Estimated by a model fitted to DFT

Q: What does ML-r2SCAN+rVV10 give for FeP2(101) (Pnnm) deposited on K2PtS2(011) (Immm)?
A: The work per unit area to separate the interface into two free surfaces is 0.52 J m⁻².

Task: estimate the ML-r2SCAN+rVV10 result for Immm Nb3B4(001) on P-3m1 Ni2In3(0001).
Answer: work per unit area to separate the interface into two free surfaces 2.93 J m⁻²

Q: What does ML-r2SCAN+rVV10 give for Sr2Ge(100) (Pnma) deposited on NiTiO3(10-11) (R-3)?
A: The work per unit area to separate the interface into two free surfaces is 1.93 J m⁻².

Q: What does ML-r2SCAN+rVV10 give for NbPd3(001) (I4/mmm) deposited on Nb(110) (Im-3m)?
A: The work per unit area to separate the interface into two free surfaces is 5.05 J m⁻².

Task: estimate the ML-r2SCAN+rVV10 result for Ti3InN(111) (Pm-3m) deposited on YCu5(0001) (P6/mmm).
Answer: work per unit area to separate the interface into two free surfaces 3.65 J m⁻²

Q: What does ML-r2SCAN+rVV10 give for CeO2(111) (Fm-3m) deposited on SiO2(101) (I-42d)?
A: The work per unit area to separate the interface into two free surfaces is 2.16 J m⁻².

Task: estimate the ML-r2SCAN+rVV10 result for TlCl(110) (Pm-3m) deposited on YScO3(100) (Pnma).
Answer: work per unit area to separate the interface into two free surfaces 0.93 J m⁻²

Q: What does ML-r2SCAN+rVV10 give for Fd-3m YPt2(111) on Fm-3m Co2FeSi(111)?
A: The work per unit area to separate the interface into two free surfaces is 3.63 J m⁻².

Q: What does ML-r2SCAN+rVV10 give for Sn(101) (I41/amd) deposited on CuAl2(101) (I4/mcm)?
A: The work per unit area to separate the interface into two free surfaces is 1.49 J m⁻².

Q: What does ML-r2SCAN+rVV10 give for Gd2BiO2(001) (I4/mmm) deposited on MoS2(0001) (P63/mmc) (remark: this method failed a lab check: work of separation)?
A: The work per unit area to separate the interface into two free surfaces is 2.24 J m⁻².

Q: What does ML-r2SCAN+rVV10 give for W2B(001) (I4/mcm) deposited on Bi2SiO5(100) (Cmc21) (remark: this method failed a lab check: work of separation)?
A: The work per unit area to separate the interface into two free surfaces is 4 J m⁻².

Task: estimate the ML-r2SCAN+rVV10 result for Pm-3m YPd3(110) on P4/mmm TiAl(110).
Answer: work per unit area to separate the interface into two free surfaces 3.75 J m⁻²